Predictions of a model fitted to DFT for possibly hypothetical materials (not calculations)

ML-r2SCAN+rVV10 with HSE06 band edges run on P-421m BaSe3(101) on Fd-3m Ge(111) finished: valence band offset ΔE_v (positive if lower in Ge) = -1.19 eV
ML-r2SCAN+rVV10 with HSE06 band edges run on CaS (100)/Li2AgP (110) (F-43m) stack finished: valence band offset ΔE_v (positive if lower in Li2AgP) = -2.64 eV
ML-r2SCAN+rVV10 with HSE06 band edges run on LiCl (100)/hexagonal CuAlO2 (10-10) stack finished: valence band offset ΔE_v (positive if lower in CuAlO2) = -1.92 eV
ML-r2SCAN+rVV10 with HSE06 band edges run on C2/m MgMoO4(110) on I-4 BPO4(100) finished: valence band offset ΔE_v (positive if lower in BPO4) = 3.13 eV
ML-r2SCAN+rVV10 with HSE06 band edges run on BaAgP (10-10)/Si (111) stack, coincidence cell 3 finished: valence band offset ΔE_v (positive if lower in Si) = 0.43 eV
ML-r2SCAN+rVV10 with HSE06 band edges run on Lu2O3 (100)/SrCuAs (10-10) stack, coincidence cell 2 finished: valence band offset ΔE_v (positive if lower in SrCuAs) = -4.06 eV
ML-r2SCAN+rVV10 with HSE06 band edges run on SnS (100)/Ta2O5 (110) stack finished: valence band offset ΔE_v (positive if lower in Ta2O5) = 2.64 eV
ML-r2SCAN+rVV10 with HSE06 band edges run on Ga2AsP (100) [zincblende (110)]/PbSe (110) stack finished: valence band offset ΔE_v (positive if lower in PbSe) = 0.03 eV